# Learned estimates of DFT results for known or invented materials

monolayer ZrSe2 on TiN(100)
functional: ML-r2SCAN+rVV10 with HSE06 band edges
remark: this method failed a lab check
electron Schottky barrier: 0.2 eV

IrRuSnO₆ (No. 163)
functional: ML-HSE06
estimated band gap: 0.5 eV

amorphous Co75Hf16Si9
functional: ML-r2SCAN
remark: a learned potential made the glass
ρ: 10.1 g/cm3

K3TiF8 (Cmcm)
functional: ML-r2SCAN
formation energy: -3.1 eV per atom

a-SiO₂ with an Ag₃Sb metal gate
functional: ML-r2SCAN
remark: a learned potential made the glass; this method failed a lab check
effective work function (EWF): 4.2 eV

GdAu2Si2 (I4/mmm)
functional: ML-PBEsol
bulk resistivity at room temperature: 20 μΩ·cm

Ir3Nd5 (Cmmm), (111) surface
functional: ML-r2SCAN
E_surf: 0.9 J m⁻²

Ag₆InZn₈Ca (No. 139)
functional: ML-r2SCAN
plasma energy ħω_p: 5.7 eV